MoCo₂Ir in Cmcm by ML-r2SCAN meta-GGA -> plasma energy 2.9 eV